Learned estimates of DFT results (not calculations).

Formula	Symmetry	Method	Result
CaNb2Hg2O7	P21/c	ML-r²SCAN	stiffness coefficient c<sub>66</sub> 50.3 GPa
W<sub>7</sub>Sb<sub>8</sub>Se<sub>14</sub>	P1	ML-r²SCAN	m<sub>e</sub>*[001] 0.89 m0